| Crystal | Space group | Functional | ρ_calc [g/cc] |
|---|---|---|---|
| Sc5Al2In | I4/mmm | ML-DFT-r2SCAN | 3.75 |
| rhombohedral CaMn3(CO3)4 | R32 | ML-r2SCAN+U | 3.39 |
| La3AuIn2 | P-3m1 | ML-DFT-r2SCAN | 7.91 |
| monoclinic K2SiTe3 | C2/m | ML-DFT-PBEsol | 3.60 |
| orthorhombic La3BTe2 | Fddd | ML-r2SCAN+rVV10 | 6.13 |
| monoclinic Ba4ONF2 | P2/m | ML-DFT-r2SCAN | 5.75 |
| tetragonal CaSn4Te3 | I4/mcm | ML-DFT-HSE06 | 6.03 |
| orthorhombic NaLiHf4Co2F22 | P2_12_12_1 | ML-r2SCAN+U | 5.29 |
| Sc2NbAlB8 | P6/mmm | ML-DFT-r2SCAN | 4.36 |
| trigonal LiYS2 | P-3m1 | ML-r2SCAN+rVV10 | 3.27 |
| hexagonal ScNb3Ge2 | P6_3/mmc | ML-DFT-r2SCAN | 7.36 |
| orthorhombic Mn5RhB3 | Amm2 | ML-DFT-r2SCAN | 7.41 |
| Zr13Pt2 | P-1 | ML-DFT-r2SCAN | 7.84 |
| Mg2TaAg3As4 | P-42m | ML-HSEsol | 6.25 |
| orthorhombic Ta2TeO8 | Cmcm | ML-r2SCAN+rVV10 | 7.34 |
| NaAlTiO4 | Pnma | ML-DFT-HSE06 | 3.73 |
| orthorhombic CePuO4 | Pbcn | ML-DFT-r2SCAN | 8.91 |
| tetragonal VCo2AsO8 | I-4 | ML-DFT-r2SCAN | 4.67 |
| Fr2NiSeS2 | C2/m | ML-r2SCAN+rVV10 | 5.46 |
| triclinic Ti2AlGaN | P1 | ML-DFT-r2SCAN | 5.04 |
| hexagonal Sn2O2F | P6_3/m | ML-r2SCAN+rVV10 | 5.53 |
| triclinic ordered Zr0.125Hf0.875O2 | P1 | ML-r2SCANh | 9.9 |
| rhombohedral HRuO3 | R3c | ML-DFT-HSE06 | 5.47 |
| K5Ba3Bi4Hf4O24 | P-42m | ML-DFT-r2SCAN | 7.41 |